Rough figures, taken from calculations and perturbed at random

formula	space group	case	method	remark	binding energy E_b (E_F at midgap, > 0 is attractive) [eV]
3C-SiC	F-43m	Al on Si's site next to a vacancy of Si	approximate HSE06	Al_Si–v_Si(-1) can rearrange into a lower defect; Al_Si–v_Si can rearrange into a lower defect; v_Si can rearrange into a lower defect	-0.07